Hg2SeCl3 (P2_1/c) by ML-r2SCAN+rVV10 → formation enthalpy with spin-orbit coupling -0.7 eV per atom
Cs7TaAs4 (Pmn21) by ML-r2SCAN+rVV10 → formation enthalpy with spin-orbit coupling -0.6 eV per atom